# Estimates from a network trained on simulations for real and hypothetical materials (not simulated directly)

In3Ga9Si2Te12Se8 [R3m] by ML-r2SCAN + spin-orbit coupling => r2SCAN band gap with spin-orbit coupling 0.68 eV